Estimates, from a fitted model

For each compound: ML-estimated bandgap [electron volts]; ML-estimated heat of formation [eV/atom]; ML-estimated melting point T_m [kelvins]; ML-estimated Debye temperature [K]; ML-estimated bulk modulus [gigapascals]
In₀.₉₅Ga₀.₀₅As₀.₅Sb₀.₅ (F4̄3m, no. 216), 0.21 -0.20 931 223 55
Cu4Sn0.08Ge0.92P10, 1.15 -0.17 1127 436 81
Bi₃Cs₃P₄S₁₆, 2.16 -0.64 959 179 18.1
ScCsGe₅O₁₂, 4.90 -2.3 1619 431 94
Sr₀.₃Cd₀.₇In₂S₄, 2.23 -0.9 1323 244 71
Al₀.₁B₀.₉N, 5.72 -1.3 1749 1236 223
In₀.₈₄Te₀.₃Se₀.₇, 0.92 -0.54 1008 173 32.0
Ga₁.₂Sb₀.₈Se₀.₃, 0.77 -0.32 1023 270 57
Cu₁.₈₇Zn₀.₁₃S, 1.85 -0.29 1251 271 85
Zn₀.₉₂In₀.₀₈O (F4̄3m, no. 216), 3.16 -1.8 1894 410 138
Pt₃SrO₆, 0.68 -1.2 1645 337 190
Mn₂S₅Sb₂, 1.43 -0.62 1033 231 36.2
SiS₁.₈Na₀.₂ (P3₁21, no. 152), 3.36 -0.9 968 290 26.0
Ho₂Mn₃Te₃S₅Sn, 1.11 -1.2 1414 219 46.6
GeSe₁.₄S₀.₆, 2.32 -0.38 838 177 17.6
Ga0.97Al0.03P, 2.27 -0.53 1621 442 86